Machine-learning estimates, not calculations

1. tetragonal Nb$_5$Ge$_3$(110)/cubic SnTe(110) interface: estimated r2SCAN+rVV10 (remark: this method failed a lab check: work of separation) work of separation (WoS) 2.23 J m⁻²
2. rhombohedral RbErS$_2$(0001)/rhombohedral Sr$_2$NI(11-20) interface: estimated r2SCAN+rVV10 work of separation (WoS) 0.32 J m⁻²